{"formula": "KSrRh4As4", "sg": "Cmmm", "xc": "ML-r²SCAN", "E_coh [eV/atom]": 4.38}
{"formula": "Sr4SnO6", "sg": "Cmce", "xc": "ML-r²SCAN", "E_coh [eV/atom]": 5.24}
{"formula": "tetragonal Sn3Zn2BeEu6CsO16", "sg": "I-4, tetragonal", "xc": "ML-r²SCAN", "E_coh [eV/atom]": 5.08}
{"formula": "orthorhombic Bi4CoMg3F20", "sg": "Fddd, orthorhombic", "xc": "ML-r2SCAN+rVV10", "E_coh [eV/atom]": 4.32}